# Predictions of a model fitted to DFT (not simulated directly)

crystal & symmetry & system & theory & ΔE_CO* (RPBE) [eV] \\
\hline
CrGaAl$_{14}$ & P$\bar{4}$m2 & (103) facet & ML-RPBE & -1.0 \\